Values estimated by a neural network for possibly hypothetical materials (not calculations)

[ML-r2SCAN+rVV10] monoclinic Hg7Cu16SrGe8S32(110) surface in Cm: VBM depth below vacuum = 5.1 eV